Surrogate-model predictions for materials that may not exist:

Sc<sub>5</sub>Zn<sub>2</sub>Al<sub>13</sub> intermetallic (No. 123), (101)-oriented surface by ML-DFT-r2SCAN → surface energy 1.41 J/m²
Fe<sub>3</sub>Mo<sub>2</sub>Pt<sub>3</sub> intermetallic (No. 65), (201)-oriented surface by ML-DFT-r2SCAN → surface energy 2.27 J/m²
BaCa2SnBr2 (Fddd) by ML-r2SCAN+rVV10 → bulk modulus B<sub>0</sub> 25.2 GPa
Ba<sub>3</sub>Al<sub>5</sub> intermetallic (No. 63) by ML-DFT-r2SCAN → bulk modulus B<sub>0</sub> 32.2 GPa
Mg3TeO6 (R-3), (11-20) surface, from the bulk band edges by ML-DFT-HSE06 → E<sub>vac</sub> − E<sub>VBM</sub> 6.92 eV
cesium hexachlorotechnetate(IV) (No. 225) by ML-r2SCAN+rVV10 → hole eff. mass 4.2 m_e
Pnma Sn<sub>2</sub>S<sub>3</sub>(001) grown on Pnma MgB<sub>4</sub>(001) by ML-r2SCAN+rVV10 (remark: this method failed a lab check) → work of separation (WoS) 1.33 J/m²
C<sub>4</sub>H<sub>8</sub>N<sub>3</sub>O<sub>3</sub>P (No. 4), N and P on each other's sites, charge: 0 by ML-DFT-r2SCAN → total energy change on exchanging the positions of two nearby atoms 7.24 eV
Mg<sub>3</sub>(AlO<sub>3</sub>)(CO<sub>3</sub>)(OH) (No. 4) by ML-DFT-HSE06 → predicted E<sub>g</sub> 6.37 eV
ClF<sub>2</sub>RbSn (No. 8), (010)-oriented surface by ML-DFT-r2SCAN → E<sub>vac</sub> − E<sub>VBM</sub> 5.80 eV
Ba10TaSiGe4N15 (C2/c), neutral N vacancy, N-rich by ML-r2SCAN+D4 → E<sub>f</sub> 1.87 eV
Ni(111) deposited on Nb<sub>2</sub>O<sub>5</sub>(110) by ML-r2SCAN+rVV10 with HSE06 band edges → Φ<sub>Bn</sub> 1.09 eV